Estimates from a network trained on simulations for materials that may not exist (not calculations).

BaCsAsS₄ (P4̄m2) by ML-r²SCAN+rVV10 => hole mass 1.5 m_0
La₃PSe₆ (Cmc2₁) by ML-r²SCAN+rVV10 => hole mass 1.7 m_0
Ge₂₄H₁₆O₄ (C2) by ML-r²SCAN+rVV10 => hole mass 0.6 m_0
PdMoF6 (R-3) by ML-r2SCAN => hole mass 4 m_0
TiAgLi₂O₄ (Imm2) by ML-r²SCAN+U => hole mass 2.0 m_0
Ga₂MgP₂ (P2₁/c) by ML-r2SCAN => hole mass 0.6 m_0
AlMgP₄O₁₂ (P4̄2₁m) by ML-r²SCAN+U => hole mass 10 m_0
Cs2NbO3F (Pnma) by ML-r2SCAN => hole mass 5 m_0
CuGe₂N₃ (Cmc2₁) by ML-r2SCAN => hole mass 2.3 m_0
InMoO4F (C2/m) by ML-r2SCAN => hole mass 6 m_0
LuMg₂O₅B (Pbam) by ML-r²SCAN+rVV10 => hole mass 3 m_0
SrFeSi2O6 (P21/c) by ML-r²SCAN+U => hole mass 34 m_0
VLi₃Cl₆ (C2) by ML-r²SCAN+U => hole mass 7 m_0
PuScCu₂O₆ (Fm3̄m) by ML-r2SCAN => hole mass 3.2 m_0
Te₃W₄SeBr₄ (C2/m) by ML-r²SCAN+rVV10 => hole mass 1.9 m_0
Sr₁₂H₁₇NTe₅S (P1̄) by ML-r²SCAN+rVV10 => hole mass 1.6 m_0